According to ML-r2SCAN+rVV10, Hg2GeSnP4 (space group I-42m) has an energy of formation of 0.05 eV/atom.
At the ML-r2SCAN+rVV10 level, amorphous In74Ag15Al11 oxide (remark: a learned potential made the glass) shows a formation energy of -1.83 eV/atom.
According to ML-r2SCAN, RbAg2CTe3 (space group P21/c) has an electronic permittivity by r2SCAN of 8.1.
According to ML-r2SCAN, Li4Zn9H27 (space group P-3m1) has an energy of formation of -0.02 eV/atom.
At the ML-r2SCAN level, Ba4Zn4NiAu3 (space group P4/nbm) shows an estimated band gap of 0.00 eV.
At the ML-r2SCAN+rVV10 with HSE06 band edges level, the single-layer arsenene/Mg(0001) interface (remark: this method failed a lab check) shows an electron barrier of 0.56 eV.
According to ML-HSE06, K2MoF5 (space group C2/c) has an estimated band gap of 3.84 eV.
According to ML-r2SCAN+rVV10, Cs2TeBr2H2 (space group I4/mmm) (remark: without LO-TO splitting) has a top optical phonon of 1780 cm-1.
At the ML-r2SCAN+rVV10 with HSE06 band edges level, PbTe(100) covered by Pd(111) (remark: this method failed a lab check) shows an electron barrier of -0.10 eV.
At the ML-r2SCAN level, a-Ta-Si-O-N (cation ratio Ta:Si = 63:37, N/(N+O) = 0.3) (remark: a learned potential made the glass) shows a formation energy of -2.27 eV/atom.
At the ML-r2SCAN level, Ti20InCo6Cu3P18 (space group R-3m) shows a shear modulus of 93 GPa.
According to ML-r2SCAN with hybrid band edges, a GaN channel with a Si0.9Dy0.1O1.95 dielectric (remark: a learned potential made the glass; this method failed a lab check; 4f levels left out) has an electron barrier of 3.78 eV.
According to ML-r2SCAN with HSE06 band edges, Pt7Cu on BeTe(001) (remark: this method failed a lab check) has an electron barrier of 2.02 eV.
According to ML-r2SCAN, CoIr5Ga4 (space group P4/mmm) has an estimated band gap of 0.00 eV.
According to ML-r2SCAN0, Rb3Ca2NbO6 (space group C2/m) has a static permittivity of 14.3.
At the ML-r2SCAN+rVV10 level, ScSbO4 (space group Pnma) shows an energy of formation of -2.52 eV/atom.
At the ML-r2SCAN+rVV10 level, the Li(110)/cubic ZnS(100) interface (remark: this method failed a lab check) shows a work of separation of 1.95 J/m².
At the ML-r2SCAN+rVV10 level, CsGdGeS4 (space group P21) (remark: without LO-TO splitting) shows a top optical phonon of 426 cm-1.
According to ML-HSE06, SrH2U2O8 (space group C2/c) has an estimated band gap of 4.05 eV.
According to ML-r2SCAN with HSE06 band edges, the 6H-SiC(000-1)–VN interface (remark: this method failed a lab check) has an electron barrier of 1.93 eV.
According to ML-r2SCAN on a learned potential's paths, Vac(O) migration in La3FeO6 (space group R-3) (ion charge: -2, path: the easiest) has a migration barrier of 0.75 eV.
At the ML-r2SCAN level, Ba2NiAsN (space group P4/mmm) shows a plasma frequency of 3.87 eV.
At the ML-r2SCAN+rVV10 level, dicalcium germanide (space group Fm-3m) shows a bulk modulus of 38.4 GPa.
At the ML-r2SCAN and r2SCAN+rVV10 level, Mg3PoSe2 (space group Cc) shows a static permittivity of 7.6.